Surrogate-model predictions

- GeO2 (P42/mnm), interstitial La atoms, q = +3, rutile: surrogate r2SCAN migration energy 1.78 eV
- 4H-SiC, C-site Bi with an adjacent C vacancy in the -2 charge state: ML-predicted HSE06 migration energy 4.25 eV
- monoclinic HfO2, B on Hf's site next to interstitial Fe: surrogate HSE06 complex binding energy, B_Hf(-2) + Fe_i(0) → B_Hf–Fe_i(-2) 1.66 eV
- zinc-blende GaAs, Y substituting for Ga paired with a C atom at an interstitial site: ML-predicted HSE06 binding energy (positive if they attract) (Y_Ga(0) + C_i(+2) → Y_Ga–C_i(+2)) 0.4 eV
- AlN (P63mc), Hf migration by the interstitial mechanism, wurtzite, charge +4: surrogate HSE06 migration barrier 1.87 eV
- zinc-blende GaSb, W in interstitial configuration in charge state 0: ML-HSE06 energy barrier for diffusion (excluding formation) 1.12 eV
- SnO, I_i^-1, tetragonal: ML-estimated HSE06 diffusion barrier 0.6 eV
- cubic Sc2O3, Zr replacing a Sc atom beside K replacing a Sc atom: surrogate HSE06 binding energy (positive if they attract) (K_Sc(-2) + Zr_Sc(+1) → K_Sc–Zr_Sc(-1)) 0.63 eV